Formula  Space group  Functional  Valence-band spin-splitting constant [eV Å]
CaMgAsH  P-31m  ML-r²SCAN+SOC  0.0000
S15H9NO2  P-1  ML-r²SCAN+SOC  0.0000
Na2InIrO4  P2/m  ML-r²SCAN+SOC  0.0000
LiFeICl4  C2/c  ML-r²SCAN+SOC  0.0000
FrK2RbEu2I8  Cmc2_1  ML-r²SCAN+SOC  0.1017
Tl2InAlCl4  P2/m  ML-r²SCAN+SOC  0.0000
NaAlTeS  I212121  ML-r²SCAN+SOC  0.2356
Na3YSc2Te6  C2/m  ML-r²SCAN+SOC  0.0000
KIn5S7  P2_1/m  ML-r²SCAN+SOC  0.0000
Ca2CoTiO6  Immm  ML-r²SCAN+SOC  0.0000
C24H10Cr2F4O10V2  P-1  ML-r²SCAN+SOC  0.0000
Rb3InTe3  P2_1/c  ML-r²SCAN+SOC  0.0000
K3LaBi2  Ibam  ML-r²SCAN+SOC  0.0000
K2SrBr4  Pbam  ML-r²SCAN+SOC  0.0000
RbBiBe2Br8  R-3  ML-r²SCAN+SOC  0.0000
LiRhSe2  P-3m1  ML-r²SCAN+SOC  0.0000
Na3CaZn2AsP2  P1  ML-r²SCAN+SOC  0.1088
Ba2YV3O11  P2_1/c  ML-r²SCAN+SOC  0.0000
BaZrTa3In3Ni6O21  P-1  ML-r²SCAN+SOC  0.0000
Na3YGa2Te6  C2/m  ML-r²SCAN+SOC  0.0000
C8H6Cl3IO6S  P-1  ML-r²SCAN+SOC  0.0000
Cd3AlSb3  Pnma  ML-r²SCAN+SOC  0.0000
Nb3Hg3Se3IBr8  C2  ML-r²SCAN+SOC  0.1639
RbAcCr2O8  P-3m1  ML-r²SCAN+SOC  0.0000
CeSeS  P2_1/c  ML-r²SCAN+SOC  0.0000
SnTiO4  I41/a  ML-r²SCAN+SOC  0.0000
Tl2SnAs2O6  P-3  ML-r²SCAN+SOC  0.0000
LaAgTeSe  R-3m  ML-r²SCAN+SOC  0.0000
Ca3Zr2SnN6  C2/m  ML-r²SCAN+SOC  0.0000
Ba4SrZr5O15  P4/mmm  ML-r²SCAN+SOC  0.0000
Zn3In2Te6  C2  ML-r²SCAN+SOC  0.1568
ordered Hg0.25Zn0.75S  Pmn2_1  ML-r²SCAN+SOC  0.0716